Machine-learning estimates for materials that may not exist:

MnIrNi$_{5}$ (P4/mmm, No. 123), (112) surface | ML-DFT-r2SCAN | C adsorption energy (r2SCAN) 1.83 eV
As2(SO4)(TeO3)2 (C2/c) | ML-DFT-r2SCAN | electronic dielectric constant 3.76